# Values estimated by a neural network for real and hypothetical materials

ML-r2SCAN+rVV10 with HSE06 band edges run on film of Cd(0001) on MgF2(101) finished: Φ_Bn = 2.6 eV
ML-r2SCAN+rVV10 with HSE06 band edges run on Pt(111) on SiO2(001) (α-cristobalite structure) finished: Φ_Bn = 4.1 eV
ML-r2SCAN+rVV10 with HSE06 band edges run on film of Tl(0001) on BaF2(110) finished: Φ_Bn = 3.4 eV
ML-r2SCAN+rVV10 with HSE06 band edges run on film of Au(001) on Ca-terminated CaSnO3(010) finished: Φ_Bn = 1.5 eV
ML-r2SCAN+rVV10 with HSE06 band edges run on Bi(0001) on ZrSiO4(100) (zircon structure) finished: Φ_Bn = 1.9 eV
ML-r2SCAN+rVV10 with HSE06 band edges run on film of Cu(111) on MgF2(101) finished: Φ_Bn = 3.4 eV
ML-r2SCAN+rVV10 with HSE06 band edges run on film of Co(0001) on TiO2-terminated SrTiO3(001) finished: Φ_Bn = 0.4 eV
ML-r2SCAN+rVV10 with HSE06 band edges run on film of Ni(111) on Zr-terminated CaZrO3(010) finished: Φ_Bn = 2.5 eV
ML-r2SCAN+rVV10 with HSE06 band edges run on film of Co(0001) on diamond-structured C(001) finished: Φ_Bn = 4.4 eV
ML-r2SCAN+rVV10 with HSE06 band edges run on film of Cu(111) on Y2Si2O7(110) finished: Φ_Bn = 2.6 eV
ML-r2SCAN+rVV10 with HSE06 band edges run on film of Mo(110) on SrMoO4(001) finished: Φ_Bn = 0.8 eV
ML-r2SCAN+rVV10 with HSE06 band edges run on film of TiAl(101) on CaWO4(112) finished: Φ_Bn = 1.0 eV